Read every value below as a machine-learned estimate of what the stated method would give, not as a calculation or measurement. Some random noise has been added.

Next is the interface between Li (110) and B-terminated TiB2 (0001) containing 7.6e14 Al atoms per square centimetre (remark: not checked against measurements), where ML-estimated DFT (r2SCAN) puts the relaxed work of separation (impurity left on the energetically preferred surface) at about 2.26 J m⁻².
Turning to Ag (111)/IrO2 (100) with F at an areal density of 12.7 nm^-2 between film and substrate (remark: this method has passed no lab check, and failed one on pairs that react), the ML-estimated r2SCAN+rVV10 relaxed separation work (lower of the values for leaving the impurity on the film or on the substrate) amounts to 2.2 J m⁻².
For a film of Sn (100) on WB (110) with Cl at a dose of 1.3e15 cm^-2 at the interface (remark: not checked against measurements), we find the ML-estimated DFT (r2SCAN) relaxed film-substrate work of separation to be 1.0 J m⁻².
The entry for a silicon vacancy defect next to substitutional zirconium on the silicon site in 3C-SiC (F-43m, cubic) records the ML-estimated hybrid DFT (HSE06) pairing energy for neutral pair from neutral constituents (energy released on pairing) as about 0.13 eV.
